Crystal, Symmetry, System, Theory, Remark, Predicted surface band gap [eV]
Y2MoO7, P21212, (102) surface, ML-r2SCAN, -, 1.79
Bi3Hg2Cl(11-1) slab, No. 15, -, ML-r2SCAN, -, 0.68
MgCu2GeSeS3(010) slab, No. 8, -, ML-r2SCAN, -, 1.02
CaGeSiS4, P21/m, (10-1) surface, ML-r2SCAN+rVV10, -, 2.34
C6H7ClN2O3Pb(100) slab, No. 14, -, ML-r2SCAN+rVV10, -, 2.44
NbTiB12O36F14(10-14) slab, No. 148, -, ML-r2SCAN, -, 0.67
TaGa3O7(011) slab, No. 2, -, ML-r2SCAN, -, 3.46
SnGa6InSe5S5(151) slab, No. 65, -, ML-r2SCAN+rVV10, -, 1.10
WSi2P4(20-21) slab, No. 194, -, ML-r2SCAN+rVV10, -, 0.23
ilmenite-type calcium stannate(10-14) slab, -, -, ML-r2SCAN, -, 3.02
Cu2Ge3MoF18, R-3, (0001) surface, ML-r2SCAN+U, -, 0.35
potassium pertechnetate(112) slab, No. 88, -, ML-r2SCAN, -, 3.43
Ga2Be6Mn3Ca3P10(110) slab, No. 15, -, ML-r2SCAN, -, 0.35
BaSnF6, Cmme, (110) surface, ML-r2SCAN, -, 5.82
CaZn2O3, I41/amd, (001) surface, ML-r2SCAN, -, 1.91
HfBa2Se4(104) slab, No. 139, -, ML-r2SCAN+rVV10, -, 0.64
Cu2P16H22C21SO7, P21, (011) surface, ML-r2SCAN+rVV10, -, 1.36
HgCd3S4, P-43m, (100) surface, ML-r2SCAN, -, 1.08
MoO3, P213, (520) surface, ML-r2SCAN+U, -, 2.33
K2SiF6, Fm-3m, (331) surface, ML-r2SCAN, -, 7.44
MgS2(100) slab, No. 205, -, ML-r2SCAN+rVV10, -, 2.66
In2GeSe(110) slab, No. 122, -, ML-r2SCAN+rVV10, -, 0.17
thallium bismuth telluride(0001) slab, No. 166, -, ML-r2SCAN+rVV10, -, 0.54
barium peroxide(110) slab, No. 15, -, ML-r2SCAN, -, 2.64
UNd2Te5(100) slab, No. 62, -, ML-r2SCAN, 4f levels left out, 0.16
calcium nitride bromide(10-14) slab, No. 166, -, ML-r2SCAN, -, 2.59
In2TeO6, P42/mnm, (110) surface, ML-r2SCAN, -, 0.57
MoPO4(110) slab, No. 63, -, ML-r2SCAN+U, -, 2.32
PtAu2H6(10-11) slab, No. 182, -, ML-r2SCAN, -, 0.96
magnesium telluride(21-30) slab, No. 186, -, ML-r2SCAN+rVV10, -, 3.05
SnIn4S4(110) slab, No. 205, -, ML-r2SCAN, -, 1.33
ZrSr2O4(100) slab, No. 139, -, ML-r2SCAN, -, 3.51